Machine-learning estimates, not calculations

We ran surrogate r2SCAN+rVV10 on Zn2SnO4(001) (Imma) [spinel (100)] on top of Ca2SnO4(010) (Pbam) and found that its interfacial work of separation is 3 J m-2.
We ran surrogate r2SCAN+rVV10 on SiO2(100) (P41212) on top of PrN(100) (Fm-3m) and found that its interfacial work of separation is 2.24 J m-2.
When NiSb(10-11) (P63/mmc) on top of PtSe2(0001) (P-3m1) is calculated with surrogate r2SCAN+rVV10, the interfacial work of separation is 1.08 J m-2.
When NbAs2(001) (C2/m) on top of Na(110) (Im-3m) is calculated with surrogate r2SCAN+rVV10, the interfacial work of separation is 1.77 J m-2.